# Output of a DFT surrogate for materials that may not exist (not calculations)

[ML-HSE06] O6Se4Zr5 (I4/mmm): predicted band-gap energy (incl. SOC) = 1.5 eV
[ML-r2SCAN] BiGaS (P1): predicted band-gap energy (incl. SOC) = 0.1 eV